Rough figures, taken from calculations and perturbed at random.

If you need the shift of the VBO and CBO (In0.5Al0.5P − In0.5Ga0.5P) for the In0.5Al0.5P/In0.5Ga0.5P(001) heterojunction with an interfacial Bi_P defect (1.55×10¹⁴ per cm²), approximate HSE gives about 0.01 eV.
What does approximate r²SCAN give for the shift of the VBO and CBO (Al0.5Ga0.5As − GaAs) of Sb in place of As at the interface of Al0.5Ga0.5As on GaAs(001) (0.78×10¹⁴ per cm²)? -0.02 eV.
Note on Sn in place of Ge at the interface of GaAs on Ge(001) (1.55×10¹⁴ per cm²): band offset shift (GaAs − Ge) with approximate r²SCAN is about 0.0 eV.
For the In-on-Al or In-on-Ga substitutional defect at the interface of Al0.25Ga0.75N on (0001) GaN (0.71×10¹⁴ per cm²), we find the approximate r²SCAN shift of the VBO and CBO (Al0.25Ga0.75N − GaN) to be 0.0 eV.
Applied to Al in place of Ga or In at the interface of In0.25Ga0.75N on GaN(0001) (0.71×10¹⁴ per cm²), approximate r²SCAN gives the shift of the VBO and CBO (In0.25Ga0.75N − GaN) as about 0.01 eV.
Method: approximate r²SCAN; property: shift of the VBO and CBO (InAs − GaSb); structure: Sc in place of Ga at the interface of InAs on GaSb(001) (1.33×10¹⁴ per cm²); value: about -0.02 eV.
Approximate HSE | the AlAs/GaAs(001) heterojunction with an interfacial Sb_As defect (1.56×10¹⁴ per cm²) | shift of the VBO and CBO (AlAs − GaAs) | 0.00 eV
For Se substituting for Ge at the interface between GaAs and the Ge(001) substrate (1.55×10¹⁴ per cm²), approximate r²SCAN gives the band offset shift (GaAs − Ge) as 0.4 eV.
Method: approximate r²SCAN; property: band offset shift (Si0.75Ge0.25 − Si); structure: Si0.75Ge0.25 on (110) Si with Pb substitution for either Ge or Si at the interface (1.19×10¹⁴ per cm²) (remark: the alloy is an ordered stand-in); value: 0.0 eV.
System: AlAs on GaAs(001) with H incorporated interstitially at the interface (1.56×10¹⁴ per cm²) (remark: a nearly equal site gives another shift); functional: approximate r²SCAN; shift of the VBO and CBO (AlAs − GaAs): -0.10 eV.
With exchange and correlation described by approximate HSE, the shift of the VBO and CBO (In0.5Al0.5As − In0.5Ga0.5As) for Fe_Al, Fe_Ga or Fe_In at the In0.5Al0.5As/In0.5Ga0.5As(001) interface (1.44×10¹⁴ per cm²) is about -0.01 eV.
